V₃Os in Cmcm
functional: ML-r2SCAN
reflectance at 450 nm: 58.3 %

Ca₄In₃Ge₄ in C2/m
functional: ML-r2SCAN
reflectance at 450 nm: 54.8 %

Ba₆Ca₂Mg₇Cu₃Pt₉ in Pm3̄m
functional: ML-r2SCAN
reflectance at 450 nm: 43.1 %

Ba₄La₃Al₁₁Sb₆ in Fm3̄m
functional: ML-r2SCAN
reflectance at 450 nm: 50.0 %

Sr₃Au₂In₉ in Immm
functional: ML-r2SCAN
reflectance at 450 nm: 64.4 %

Ba₃La₃SnTeRh₂₄ in P4/mmm
functional: ML-r2SCAN
reflectance at 450 nm: 54.6 %

PtInGe in F-43m
functional: ML-r2SCAN
reflectance at 450 nm: 54.7 %

HfPd₄Al₃ in R3̄m
functional: ML-r2SCAN
reflectance at 450 nm: 41.5 %

La₇HfTa₁₄Fe₁₄Ni₂ in Cm
functional: ML-r2SCAN
reflectance at 450 nm: 55.0 %

GaVS₂ in P6̄m2
functional: ML-r2SCAN
reflectance at 450 nm: 46.1 %

Ca2TcPd6 in Amm2
functional: ML-r2SCAN
reflectance at 450 nm: 55.4 %

La₃IrAl₃Sn₂ in P6̄2m
functional: ML-r2SCAN
reflectance at 450 nm: 51.0 %

Sr₂NiAgAs₂ in P6̄m2
functional: ML-r2SCAN
reflectance at 450 nm: 34.9 %

In₈Co₃Ni₂₄ in P6̄2m
functional: ML-r2SCAN
reflectance at 450 nm: 53.4 %

Zr2MoPd in Fm-3m
functional: ML-r2SCAN
reflectance at 450 nm: 53.7 %

Hf₂Al₃Sn₄ in Cmce
functional: ML-r2SCAN
reflectance at 450 nm: 62.6 %

ZnYSb₂ in Pmc2₁
functional: ML-r2SCAN
reflectance at 450 nm: 48.8 %

CrAlSn in F-43m
functional: ML-r2SCAN
reflectance at 450 nm: 50.7 %

Y2PdSi3 in Fmmm
functional: ML-r2SCAN
reflectance at 450 nm: 44.2 %

Ga6Si6AgRh6 in R3m
functional: ML-r2SCAN
reflectance at 450 nm: 44.3 %

Zr₄InSbC₂ in P6̄m2
functional: ML-r2SCAN
reflectance at 450 nm: 42.7 %

LaRh3Si2 in Imma
functional: ML-r2SCAN
reflectance at 450 nm: 46.1 %

Zr₃Sc₁₂Ge₄N₂O₁₅ in Immm
functional: ML-r2SCAN
reflectance at 450 nm: 33.2 %

Y4MnFe6Rh in P21/m
functional: ML-r2SCAN
reflectance at 450 nm: 50.8 %

Bi₄CO₃ in P2/c
functional: ML-r2SCAN
reflectance at 450 nm: 35.2 %

Mn₃Sb in P31m
functional: ML-r2SCAN
reflectance at 450 nm: 46.2 %

VB₂Sr₂ in P4/mbm
functional: ML-r2SCAN
reflectance at 450 nm: 38.6 %

Mg₆Ni₁₃Pd₂Rh₂ in P4/mmm
functional: ML-r2SCAN
reflectance at 450 nm: 59.0 %

Y3Cu2Ga2 in Immm
functional: ML-r2SCAN
reflectance at 450 nm: 39.6 %

Sr₆Ge₂PTe₃ in C2/m
functional: ML-r2SCAN
reflectance at 450 nm: 26.5 %

Ba4V2Te9Au2 in Pmmm
functional: ML-r2SCAN+rVV10
reflectance at 450 nm: 31.9 %

SrY₂InS in P4/mmm
functional: ML-r2SCAN+rVV10
reflectance at 450 nm: 44.3 %